According to ML-DFT-r2SCAN, trigonal H6Si4O5 [P321] has a conduction-band effective mass of 1.5 m₀.
At the ML-DFT-r2SCAN level, CdY2ZrO6 [R3] shows a conduction-band effective mass of 0.5 m₀.
According to ML-HSE06+SOC, tetragonal CsSe [I4/mmm] has a conduction-band effective mass of 0.6 m₀.
At the ML-DFT-r2SCAN level, monoclinic Sr2LiNbO6 [P21/c] shows a conduction-band effective mass of 2.0 m₀.
At the ML-r2SCAN+rVV10 level, C12H12I4Br2Pd [P-1] shows a conduction-band effective mass of 3 m₀.
According to ML-r2SCAN+rVV10, trigonal Cs2CeYS4 [P-3m1] has a conduction-band effective mass of 0.7 m₀.
According to ML-DFT-r2SCAN, monoclinic Zr2Pd2BiSb [Pm] has a conduction-band effective mass of 0.7 m₀.
According to ML-r2SCAN+rVV10, tetragonal AgPdPSe4 [I4/mcm] has a conduction-band effective mass of 0.4 m₀.